Machine-learning estimates, not calculations

Si2N2O (space group Cmc21), O-on-N substitution and one Ni atom in an interstitial position side by side; ML-estimated HSE06 (remark: shallow levels aren't counted); ε(+2/+1) referenced to the valence band edge 0.79 eV
zinc-blende CdTe (space group F-43m), As atom occupying a Te site next to substitutional F on the Te sublattice; surrogate HSE06 (remark: shallow levels aren't counted); location of ε(+2/0) above the valence band edge 0.07 eV
tetragonal SrTiO3, Si on Sr's site next to Sn on Sr's site; estimated HSE06 (remark: shallow levels aren't counted); energy of the +4/+2 transition above the valence band top 2.58 eV
zinc-blende GaAs, Fe atom occupying a Ga site beside a C atom occupying an As site; ML-predicted HSE06 (remark: shallow levels aren't counted); E(0/-1) − E_VBM 0.04 eV
monoclinic HfO2, complex of fluorine on the oxygen site and a nickel atom at an interstitial site; ML-predicted HSE06 (remark: shallow levels aren't counted); -1/-3 ionization level above the VBM 5.63 eV
monoclinic ZrO2, Ta in place of one Zr atom paired with a K interstitial; ML-estimated HSE06 (remark: shallow levels aren't counted); transition level for +2/+1 relative to the VBM 4.35 eV
4H-SiC (space group P63mc), complex of gold substituting for silicon and a boron atom occupying a silicon site; estimated HSE06 (remark: shallow levels aren't counted); -2/-3 level, VBM-referenced 2.31 eV
fluorite CaF2, Sb-on-Ca substitution immediately neighbouring the H_i defect; surrogate HSE06 (remark: shallow levels aren't counted); transition level for -2/-4 relative to the VBM 9.2 eV
MgO (space group Fm-3m), Fe-on-Mg substitution directly beside the Na-on-Mg substitution; ML-predicted HSE06 (remark: shallow levels aren't counted); -1/-2 level, VBM-referenced 6.45 eV
InGaZnO4 (space group P2/m), H_i defect next to a single Fe atom replacing Zn, an ordered alloy; ML-HSE06 (remark: shallow levels aren't counted); +2/+1 level relative to the VBM 1.61 eV
wurtzite AlN, Si at an Al site paired with interstitial Li; estimated HSE06 (remark: shallow levels aren't counted); ε(+2/0) above the valence band maximum 4.53 eV
alpha-GaN, Te replacing a N atom beside a Be atom occupying a Ga site; ML-estimated HSE06 (remark: shallow levels aren't counted); transition level above valence band (+3/+2) 0.01 eV
α-quartz SiO2 (space group P3221), nearest-neighbour configuration of an extra F atom between lattice sites and an extra Cr atom between lattice sites; estimated HSE06 (remark: shallow levels aren't counted); energy of the +1/0 transition above the valence band top 3.84 eV
zinc-blende BN, S on the N site neighboring a vanadium interstitial defect; estimated HSE06 hybrid DFT (remark: shallow levels aren't counted); transition level ε(2+/1+) measured from the VBM 3.29 eV
cubic Y2O3 (space group Ia-3), complex of substitutional Cl on the O site and a single O vacancy at nearest-neighbour separation; surrogate HSE06 (remark: shallow levels aren't counted); +3/+2 level, VBM-referenced 3.03 eV
zinc-blende GaP, interstitial Ni immediately neighbouring the Re-on-Ga substitution; ML-predicted HSE06 (remark: shallow levels aren't counted); transition level above valence band (0/-1) 1.8 eV